Estimated by a model fitted to DFT

* monoclinic ZrO2, As_O-Sn_Zr pair: surrogate HSE06 fixed-charge binding energy for As_O(+5) + Sn_Zr(0) → As_O–Sn_Zr(+5) 0.67 eV
* 4H-SiC, extra, interstitial Be atom beside a Mg atom occupying a Si site: ML-predicted HSE06 binding energy (positive if they attract) (Fermi level at mid-gap) 3.25 eV
* hexagonal La2O3, Cl_O-K_i pair: surrogate HSE06 binding energy (positive if they attract) (Cl_O(-1) + K_i(-1) → Cl_O–K_i(-2)) 0.23 eV
* orthorhombic Si2N2O, interstitial Ni atom as a nearest neighbour of a single Ta atom replacing Si: estimated HSE06 binding energy (positive if they attract) (Ta_Si(+1) + Ni_i(0) → Ta_Si–Ni_i(+1)) 0.59 eV
* diamond, interstitial Cu next to interstitial Fe: ML-estimated HSE06 binding energy of the pair in charge state +1 1.62 eV
* wurtzite ZnO in P63mc, F_i defect immediately neighbouring a single Cl atom replacing O: estimated HSE06 energy lowering upon pairing, Cl_O(+1) + F_i(-1) → Cl_O–F_i(0) 0.76 eV
* MgO in Fm-3m, vacancy on the O sublattice immediately neighbouring the Ca-on-Mg substitution: surrogate HSE06 pair binding energy at total charge +2 0.12 eV
* zircon, ZrSiO4, complex of a La_Zr substitution and Te replacing an O atom: estimated HSE06 binding energy in the neutral charge state 2.02 eV
* wurtzite GaN, C on Ga's site next to Ca on Ga's site: ML-estimated HSE06 fixed-charge binding energy for C_Ga(+1) + Ca_Ga(-1) → C_Ga–Ca_Ga(0) 1.17 eV
* zinc-blende GaAs, Se_As substitution paired with an extra, interstitial manganese atom: ML-estimated HSE06 binding energy (positive if they attract) (Se_As(+1) + Mn_i(0) → Se_As–Mn_i(+1)) 0.1 eV
* diamond cubic Si in Fd-3m, arsenic at a silicon site paired with a Na_i interstitial: surrogate HSE06 binding energy (positive if they attract) (Fermi level at the valence band's top) -0.46 eV
* θ-Al2O3, substitutional La on the Al site and substitutional Cl on the O site on neighbouring sites: ML-HSE06 binding energy for Cl_O(+1) + La_Al(0) → Cl_O–La_Al(+1) 0.52 eV
* HfZrO4 in Pc, nearest-neighbor pair of a Sc atom occupying a Hf site and Be substituting for Hf, an ordered alloy: ML-predicted HSE06 charge-conserving binding energy for Be_Hf(0) + Sc_Hf(-1) → Be_Hf–Sc_Hf(-1) 0.86 eV
* monoclinic HfO2, Lu_Hf substitutional defect and one B atom in place of a host Hf atom on neighbouring sites: ML-HSE06 complex binding energy with E_F at the host's own trapped hole's level 1 eV
* diamond-cubic Ge, Ag on Ge's site next to Te on Ge's site: ML-HSE06 binding energy (positive if they attract) (Ag_Ge(-2) + Te_Ge(+2) → Ag_Ge–Te_Ge(0)) 1.6 eV
* CuAu-I ordered InGaAs2 in P-4m2, Zn occupying one Ga site in the first coordination shell of substitutional Fe on the In site, an ordered alloy: ML-HSE06 binding energy of the neutral pair 0.16 eV
* β-Ga2O3, Si_Ga substitution beside Hf replacing a Ga atom: surrogate HSE06 fixed-charge binding energy (q = +2) -0.28 eV
* rutile GeO2 in P42/mnm, Cu interstitial beside Ti at a Ge site: ML-HSE06 complex binding energy with E_F at mid-gap 0.22 eV
* zinc-blende InP in F-43m, La at a site normally held by In as a nearest neighbour of Sn on the In sublattice: estimated HSE06 pair binding energy (La_In(0) + Sn_In(+1) → La_In–Sn_In(+1)) 0.03 eV
* bixbyite In2O3, S occupying one O site adjacent to substitutional Ge on the In site: ML-estimated HSE06 defect-pair binding energy for Ge_In(+1) + S_O(0) → Ge_In–S_O(+1) 0.36 eV
* rhombohedral LaAlO3 in R-3c, iron atom occupying a lanthanum site paired with substitutional selenium on the oxygen sublattice: ML-predicted HSE06 fixed-charge binding energy (q = -1) 1 eV
* cubic AlAs, Mg_Al-S_As pair: ML-estimated HSE06 complex binding energy for total charge 0 0.86 eV
* α-quartz SiO2, Y on Si's site next to Zr on Si's site: ML-predicted HSE06 pair binding energy at total charge +1 0.74 eV
* 2H-MoS2, O-on-S substitution paired with Fe at a site normally held by Mo at nearest-neighbour distance: surrogate HSE06 fixed-charge binding energy for Fe_Mo(0) + O_S(0) → Fe_Mo–O_S(0) 0.01 eV